Machine-learning estimates, not calculations

We ran surrogate DFT-HSE06 on tantalum incorporated on the molybdenum sublattice next to vanadium at an interstitial site in 2H-molybdenum disulfide in P6<sub>3</sub>/mmc, #194 and found that its pairing energy for Ta<sub>Mo</sub><sup>-</sup> + vanadium<sub>i</sub><sup>+</sup> → (Ta<sub>Mo</sub>-vanadium<sub>i</sub>)<sup>0</sup> (positive means attraction) is 0.59 eV.
We ran surrogate DFT-r2SCAN on Ta<sub>i</sub> diffusion in zincblende zinc selenide (q = +1) and found that its migration barrier is 1.17 eV.
We ran ML-estimated DFT-HSE06 on a nearest-neighbor Ca<sub>La</sub>–Li<sub>Al</sub> pair in rhombohedral perovskite lanthanum aluminate and found that its pairing energy for neutral defects (positive means attraction) is 0.77 eV.
When a nearest-neighbor Te<sub>Ge</sub>–N<sub>i</sub> pair in diamond-cubic germanium is calculated with ML-estimated DFT-HSE06, the pairing energy for Te<sub>Ge</sub><sup>2+</sup> + N<sub>i</sub><sup>-</sup> → (Te<sub>Ge</sub>-N<sub>i</sub>)<sup>+</sup> (positive means attraction) is 1.09 eV.